Rough figures, taken from calculations and perturbed at random

| crystal | space group | case | method | transition level below conduction band (0/-1) [eV] |
|---|---|---|---|---|
| HfO2 (hafnium dioxide) | Pca2_1 | Ta at the Hf position (Ta_Hf) | approximate HSE06 | 0.67 |